# A fitted model's guesses for known or invented materials

Compound, Space group, Case, Method, Remark, Transition level above valence band (+1/0) [eV]
CaZr2TeO8, Cmmm, N_{O}, ML-HSE06, further charges may be stable, 1.0
GaN (gallium nitride), P63mc, Pm_{Ga}, ML-r²SCAN with HSE06 band edges, further charges may be stable; 4f levels left out, 0.0
Cu2WS4 (copper tungsten sulfide), I-42m, Zn_{Cu}, ML-HSE06, further charges may be stable, 1.5
Cu2ZnSiS4 (copper zinc silicon sulfide), I-4, V_{Si}, ML-HSE06, further charges may be stable, 0.5
NbON, P21/c, O vacancy, ML-r²SCAN with HSE06 band edges, further charges may be stable, 2.4
BaSn7P10, P1, P_{i}, ML-r²SCAN with HSE06 band edges, further charges may be stable, 1.0
Zn2V2O7 (zinc pyrovanadate), C2/c, Pd_{V}, ML-DD-RSH-CAM, further charges may be stable, 2.1
BP (boron phosphide), F-43m, H_{i}, ML-HSE06, further charges may be stable, 1.2